compound & space group & functional & remark & result \\
\hline
rhenium (0001) in contact with scheelite-type calcium molybdate (112) & - & ML-r2SCAN+rVV10 & this method failed a lab check & work of adhesion (capped at twice the metal surface energy) 1.07 J/m² \\
hexagonal In$_8$W$_7$Se$_{14}$S$_8$ & P-6, No. 174 & ML-r2SCAN & - & second-order elastic constant C$_{44}$ 5.7 GPa \\
monoclinic RbAuPSe$_2$S & C2/m, No. 12 & ML-r2SCAN+rVV10 & - & m*$_{DOS}$ (electrons) 0.54 m₀ \\
monoclinic Sr$_2$Pd$_6$ZnFe intermetallic & C2/m, No. 12 & ML-r2SCAN & - & solar absorptance of an opaque sample 45.0 % \\
tetragonal ScTiPt$_6$ intermetallic & P4/mmm, No. 123 & ML-r2SCAN & - & L* 82.6 \\
Ca4V3SiBiN2 & Cmcm & ML-r2SCAN+rVV10 & - & bulk modulus B 63 GPa \\
monoclinic CrTeSe$_6$S & C2/m, No. 12 & ML-r2SCAN+rVV10 & - & maximum phonon gap 33 1/cm \\
monoclinic C$_{10}$H$_{12}$Ag$_2$N$_2$O$_6$S$_8$ & P2$_1$/c, No. 14 & ML-r2SCAN + SOC & - & conduction-band spin-splitting constant α 0.0000 eV Å \\